The numbers that follow are not calculations or measurements: all are machine-learned estimates of what the specified method would give. Some random noise has been added.

System: sodium substituting for titanium complexed with interstitial gold in rutile TiO₂ (#136); functional: ML-estimated HSE06 hybrid DFT; binding energy (positive if they attract) (between neutral defects): 2.8 eV.
Next is Ni on Si's site next to Re on Si's site in diamond cubic Si (Fd-3m), where ML-estimated HSE06 hybrid DFT puts the association energy for neutral pair from neutral constituents (positive if bound) at about 0.7 eV.
The table lists the ML-estimated r2SCAN meta-GGA segregation energy (energy change on moving the dopant from inside the semiconductor to its most stable interface site) for an interface between BaGe6 (relaxed from COD 4341768) and Si(001) containing substitutional Sb on the Si site (remark: an idealized interface) as -1.7 eV.
Property: binding energy of the complex (energy cost of separating the pair) for neutral pair from neutral constituents; system: the complex formed by a chromium substitutional on zinc and the carbon interstitial in cubic ZnS; ML-estimated HSE06 hybrid DFT value: 4.05 eV.
Within ML-estimated HSE06 hybrid DFT, the interstitial detachment energy (cost of moving the added interstitial far from the cluster, all species neutral) for Cl at an interstitial site bound to the vacancy-dopant cluster In4V in diamond-cubic Ge comes to about 3.3 eV.
The ML-estimated r2SCAN meta-GGA result for the work of adhesion (energy per area to part the interface into relaxed surfaces, leaving the impurity where the energy is lower) of Cr(110) bonded to α-cristobalite-type SiO2(111) with 1.9e14 Si atoms per square centimetre in between (remark: not checked against measurements) is 1.03 J/m².
The interfacial dopant segregation energy that ML-estimated r2SCAN meta-GGA assigns to Ge on a host lattice site where Ni5Ga3 meets Si(111) (remark: an idealized interface) is 0.2 eV.
For Co(0001)/baddeleyite-type HfO2(111) with 12.3 N atoms per square nanometre between film and substrate (remark: this method failed a lab check: a work of adhesion's change between two substrates), the interfacial work of separation at the ML-estimated r²SCAN+rVV10 level of theory is 0.35 J/m².
Density functional theory with ML-estimated HSE06 hybrid DFT puts the full dissociation energy (cost of separating the cluster into a vacancy and individual dopants, all neutral) for the Ge3SnV complex in diamond cubic Si (Fd-3m) at 3.0 eV.
The value we adopt for the ML-estimated r2SCAN meta-GGA work of adhesion (energy per area to part the interface into relaxed surfaces, leaving the impurity where the energy is lower) of Pd(111) on tetragonal zirconia-type ZrO2(001) with B at a coverage of 1/2 ML between them (remark: not checked against measurements) is 1.4 J/m².
For the rhenium-antimony pair (Re$_\text{Al}$–Sb$_\text{O}$) in rhombohedral lanthanum aluminium oxide, the ML-estimated HSE06 hybrid DFT binding energy for neutral pair from neutral constituents (positive = bound) is 0.8 eV.
In this work, the relaxed film-substrate work of separation for a layer of Ta(110) on a substrate of polar orthorhombic hafnia-type HfO2(110) with 2.7e14 C atoms per square centimetre sandwiched between them (remark: this method failed a lab check: a work of adhesion's change between two substrates) at the ML-estimated r²SCAN+rVV10 level is 2.2 J/m².
For the chlorine-scandium pair (Cl_{i}–Sc_{i}) in C-type Y2O3, the Eb for neutral defects (> 0 is attractive) expected from ML-estimated HSE06 hybrid DFT is 5.65 eV.
Estimated work of adhesion (energy per area to part the interface into relaxed surfaces, leaving the impurity where the energy is lower) for an overlayer of Co(0001) on Ti-terminated PbTiO3(100) with Cr at 6.1 atoms per nm² at the buried interface (remark: this method failed a lab check: a work of adhesion's change between two substrates) (ML-estimated r²SCAN+rVV10): 1.93 J/m².
The ML-estimated HSE06 hybrid DFT value of the pair stabilization energy (energy saved by combining two neutral defects into a neutral complex) for the nearest-neighbour pair of the Cr adatom and Ti occupying one W site in WSe2 monolayer is 2.3 eV.
